Properties predicted by machine learning for real and hypothetical materials

SrCu2 (P6/mmm), Cu migration by the interstitial mechanism, path: the easiest by ML-r²SCAN on a learned potential's paths => diffusion energy barrier 0.21 eV
BaO12Sr3Ti4 (P4/mmm), O vacancy migration, ion charge: -2, path: the easiest by ML-r²SCAN on a learned potential's paths => diffusion energy barrier 0.60 eV
Al4InGa3As8 (I-42d), Al migration by the interstitial mechanism, charge: 3, path: the easiest by ML-HSE06 on a learned potential's paths => diffusion energy barrier 1.12 eV
In4S5Se (Pmmn), S vacancy migration, ion charge: -2, path: the easiest by ML-r²SCAN+rVV10 on a learned potential's paths => diffusion energy barrier 1.00 eV
La2Te3 (Fddd), Te vacancy migration, ion charge: -2, path: the easiest by ML-r²SCAN+rVV10 on a learned potential's paths => diffusion energy barrier 1.46 eV
Ir (P6_3/mmc), Ir interstitial migration, path: the easiest by ML-r²SCAN on a learned potential's paths => diffusion energy barrier 0.77 eV
Cs3La2YBe2Se8 (C2/m), La migration by the interstitial mechanism, charge: 1, path: the easiest by ML-r²SCAN+rVV10 on a learned potential's paths => diffusion energy barrier 1.15 eV
CP3Zr3 (Fd-3m), P interstitial migration, path: the easiest by ML-r²SCAN on a learned potential's paths => diffusion energy barrier 0.82 eV
LiLuSTe (R3m), Te vacancy migration, ion charge: 1, path: the easiest by ML-r²SCAN on a learned potential's paths => diffusion energy barrier 1.35 eV
GeO4Zn2 (P4_322), Zn interstitial migration, ion charge: 2, path: the easiest by ML-r²SCAN on a learned potential's paths => diffusion energy barrier 0.22 eV
Ti2ZnC (P63/mmc), Zn migration by the interstitial mechanism, path: the easiest by ML-r²SCAN on a learned potential's paths => diffusion energy barrier 0.18 eV
Ba2O5SbY (P6_3/mmc), Ba interstitial migration, ion charge: 2, path: the easiest by ML-r²SCAN on a learned potential's paths => diffusion energy barrier 0.65 eV
BaSrZn10 (Pmmm), Zn migration by the vacancy mechanism, path: the easiest by ML-r²SCAN on a learned potential's paths => diffusion energy barrier 0.48 eV
Cd8OS7 (F-43m), O interstitial migration, path: the easiest by ML-HSE06 on a learned potential's paths => diffusion energy barrier 1.17 eV
BiInO3 (Pna21), O migration by the vacancy mechanism, charge: -2, path: the easiest by ML-HSE06 on a learned potential's paths => diffusion energy barrier 0.51 eV
O3SrZr (Pm-3m), Sr interstitial migration, ion charge: 2, path: the easiest by ML-r²SCAN on a learned potential's paths => diffusion energy barrier 1.10 eV